Read every value below as a machine-learned estimate of what the stated method would give, not as a calculation or measurement. Some random noise has been added.

We consider a single iron interstitial sitting between the Sc$_{5}$Si$_{3}$ film and the Si(111) surface (remark: an idealized interface), for which the surrogate r²SCAN segregation energy (minimum dopant energy over interface sites minus its energy within the semiconductor) is about -3.0 eV.
System: nitrogen on the Ge sublattice sitting between the PdGe (MnP type) film and the Ge(001) surface (remark: an idealized interface); functional: surrogate r²SCAN; best-site segregation energy (interface minus semiconductor interior): -1.5 eV.
The surrogate r²SCAN number for the interfacial segregation energy of the amorphous Ca$_{0.8}$Ge$_{0.2}$O$_{1.2}$/SiGe(001) interface with substitutional nitrogen on the Si site (remark: an idealized interface; a learned potential made the glass) is about -1.99 eV.
For an interface between ScRh$_{3}$ (relaxed from COD 2310176) and Si(001) containing antimony at a site normally held by Si (remark: an idealized interface), the dopant segregation energy expected from surrogate r²SCAN is about -0.5 eV.
Turning to an extra oxygen atom between lattice sites at the boundary between Si(001) and a film of PdGe (remark: an idealized interface), the surrogate r²SCAN interface segregation energy amounts to about -0.4 eV.
The surrogate r²SCAN prediction for the segregation energy (best interface site versus semiconductor bulk, negative values favour pile-up) of a single nitrogen interstitial at the boundary between Si(111) and a film of VIr$_{3}$ (relaxed from COD 1538096) (remark: an idealized interface) is -1.36 eV.
Surrogate r²SCAN interface segregation energy (referenced to the dopant inside the semiconductor, negative if the best interface site attracts it) for the tantalum interstitial where amorphous SiO$_{1.22}$N$_{0.52}$ meets Si(001) (remark: an idealized interface; a learned potential made the glass): 0.0 eV.
The short answer is that the surrogate r²SCAN segregation energy per atom (most stable interface position minus a position inside the semiconductor) for an interstitial chlorine atom at the IrGa/Si(110) interface (remark: an idealized interface) is -3.48 eV.
Within the surrogate r²SCAN approximation, the segregation energy (best interface site versus semiconductor bulk, negative values favour pile-up) for an interface between Mo$_{3}$Ge and Si(110) containing an interstitial lithium atom (remark: an idealized interface) takes the value -0.8 eV.
Our surrogate r²SCAN estimate of the best-site segregation energy (interface minus semiconductor interior) for carbon on a host lattice site at the junction of TiNi$_{3}$ (relaxed from COD 1010452) and Si(111) (remark: an idealized interface) is -0.39 eV.
